- a-Ta2O5–HfO2 (56.2 mol% Ta2O5, 43.8 mol% HfO2): ML-r2SCAN with HSE06's shift (remark: a learned potential made the glass; this method failed a lab check) estimated E_Tauc 4.74 eV
- a-Bi2O3-Y2O3 (molar ratio 77:23): ML-r2SCAN with HSE06's shift (remark: a learned potential made the glass; this method failed a lab check) estimated E_Tauc 3.06 eV
- a-Al2O3–ZrO2 (58.7 mol% Al2O3, 41.3 mol% ZrO2): ML-r2SCAN with HSE06's shift (remark: a learned potential made the glass; this method failed a lab check) estimated E_Tauc 5.54 eV
- a-Al2O3–SrO–SiO2–ZrO2 (43.9 mol% Al2O3, 36 mol% SrO, 14.4 mol% SiO2, 5.8 mol% ZrO2): ML-r2SCAN with HSE06's shift (remark: a learned potential made the glass; this method failed a lab check) estimated E_Tauc 5.66 eV
- amorphous Sb64As8Se28: ML-r2SCAN with HSE06's shift (remark: a learned potential made the glass; this method failed a lab check) estimated E_Tauc 0.34 eV
- amorphous Co86Sc14 oxide: ML-r2SCAN with HSE06's shift (remark: a learned potential made the glass; this method failed a lab check) estimated E_Tauc 3.76 eV
- a-Ga2O3–TiO2–In2O3 (43.2 mol% Ga2O3, 40 mol% TiO2, 16.8 mol% In2O3): ML-r2SCAN with HSE06's shift (remark: a learned potential made the glass; this method failed a lab check) estimated E_Tauc 3.90 eV
- a-BaO-MgO (molar ratio 75:25): ML-r2SCAN with HSE06's shift (remark: a learned potential made the glass; this method failed a lab check) estimated E_Tauc 3.72 eV
- a-Ta2O5–PbO (43.9 mol% Ta2O5, 56.1 mol% PbO): ML-r2SCAN with HSE06's shift (remark: a learned potential made the glass; this method failed a lab check) estimated E_Tauc 4.11 eV
- amorphous Fe42Cu36K22 oxynitride with 25% N: ML-r2SCAN with HSE06's shift (remark: a learned potential made the glass; this method failed a lab check) estimated E_Tauc 3.01 eV
- a-Ge74Sb4S22 (at.%): ML-r2SCAN with HSE06's shift (remark: a learned potential made the glass; this method failed a lab check) estimated E_Tauc 0.41 eV
- a-Ga2O3–ZrO2 (72.4 mol% Ga2O3, 27.6 mol% ZrO2): ML-r2SCAN with HSE06's shift (remark: a learned potential made the glass; this method failed a lab check) estimated E_Tauc 3.98 eV
- a-Si15Te60Se25 (at.%): ML-r2SCAN with HSE06's shift (remark: a learned potential made the glass; this method failed a lab check) estimated E_Tauc 0.79 eV
- a-Hf0.68Al0.32O1.04N0.53: ML-r2SCAN with HSE06's shift (remark: a learned potential made the glass; this method failed a lab check) estimated E_Tauc 3.77 eV
- a-La2O3-Lu2O3 (molar ratio 59:41): ML-r2SCAN with HSE06's shift (remark: a learned potential made the glass; this method failed a lab check) estimated E_Tauc 4.94 eV
- a-GeO2–Ta2O5–WO3 (54.7 mol% GeO2, 16.3 mol% Ta2O5, 29.1 mol% WO3): ML-r2SCAN with HSE06's shift (remark: a learned potential made the glass; this method failed a lab check) estimated E_Tauc 4.43 eV
- amorphous Ti45Mg40Si15 oxide: ML-r2SCAN with HSE06's shift (remark: a learned potential made the glass; this method failed a lab check) estimated E_Tauc 4.37 eV
- amorphous Mg60Al32Ta8 oxide: ML-r2SCAN with HSE06's shift (remark: a learned potential made the glass; this method failed a lab check) estimated E_Tauc 5.06 eV
- a-Al11Se70S19 (at.%): ML-r2SCAN with HSE06's shift (remark: a learned potential made the glass; this method failed a lab check) estimated E_Tauc 1.46 eV
- a-Sc4P24Te18Se54 (at.%): ML-r2SCAN with HSE06's shift (remark: a learned potential made the glass; this method failed a lab check) estimated E_Tauc 1.24 eV
- a-Ba14Si9Te69Se8 (at.%): ML-r2SCAN with HSE06's shift (remark: a learned potential made the glass; this method failed a lab check) estimated E_Tauc 0.93 eV
- amorphous As41Ta59: ML-r2SCAN with HSE06's shift (remark: a learned potential made the glass; this method failed a lab check) estimated E_Tauc 2.60 eV
- a-Al2O3–HfO2–La2O3 (58.2 mol% Al2O3, 36.1 mol% HfO2, 5.7 mol% La2O3): ML-r2SCAN with HSE06's shift (remark: a learned potential made the glass; this method failed a lab check) estimated E_Tauc 6.04 eV
- amorphous Al38Si31B31 oxynitride with 42% N: ML-r2SCAN with HSE06's shift (remark: a learned potential made the glass; this method failed a lab check) estimated E_Tauc 5.18 eV